crystal	symmetry	system	method	phonon thermal conductivity (κ_ph) [W m-1 K-1]
Na₄CuAgAs₂	C2/m	300 K	ML-r2SCAN+rVV10	1.70
LuCu₂AsO₆	Cc	300 K	ML-r²SCAN	3.6
Tl2ZnB2O5	P-1	at 300 K	ML-r²SCAN	0.74
SrZn₂(BO₃)₂	P2₁2₁2₁	300 K	ML-r²SCAN	1.22
Cu₂CoSiO₅	C2/m	300 K	ML-r2SCAN+U	3.56
AgSbN2O8	I-4	at 300 K	ML-r²SCAN	1.06
Ag₂Te	P2₁/c	300 K	ML-r²SCAN	0.49
Th3P4-type Th₃As₄	-	300 K	ML-r2SCAN+rVV10	3.7
Ti8Ag3Ge3I3O31	R3	at 300 K	ML-r²SCAN	1.71
KAlCr4S8	F-43m	at 300 K	ML-r²SCAN	6.8
K2As3SeI27	I4/m	at 300 K	ML-r2SCAN+rVV10	0.37
SbS2	C2/m	at 300 K	ML-r²SCAN	1.68
LiCoVO₄	Cmcm	300 K	ML-r2SCAN+U	7.8
Ti₂₂Ta₂O₄₉	P1̄	300 K	ML-r²SCAN	3.42
ZnTaF₇	P2₁/m	300 K	ML-r²SCAN	1.29
MnGaSi	I4mm	300 K	ML-r²SCAN	20.6
InGaSe₃	P6₁	300 K	ML-r²SCAN	1.90
NbBr₄	C2/m	300 K	ML-r2SCAN+rVV10	1.80
CaZn₅P₄	P3̄m1	300 K	ML-r²SCAN	2.23
CsBaMnS₄	P2₁/m	300 K	ML-r²SCAN	0.55
Zn₃SnSe₄	P3m1	300 K	ML-r²SCAN	2.81
BaMg₃HfO₆	R3̄c	300 K	ML-r²SCAN	3.53
Al₁₀Ga₃Au₅S₂₂	P6₃/mmc	300 K	ML-r²SCAN	2.31
N	R3̄c	300 K	ML-r²SCAN	3.02
AgZn2LaO4	I-42m	at 300 K	ML-r²SCAN	2.65
Ba₂SiS₄	Pnma	300 K	ML-r2SCAN+rVV10	0.52
MoTe₃O₁₂	P2₁	300 K	ML-r²SCAN	11.6
Ag₂Ga₂Sb₂O₇	P3̄m1	300 K	ML-r²SCAN	1.51
Ac₄N₂S₃	C2/c	300 K	ML-r²SCAN	2.90
ordered Sr₀.₂₅Ca₀.₇₅Tc₂Se₄O₁₂	P1	300 K	ML-r²SCAN	1.50
LiMnP₂S₆	C2	300 K	ML-r²SCAN	2.11
AgInTeS	Cc	300 K	ML-r2SCAN+rVV10	0.87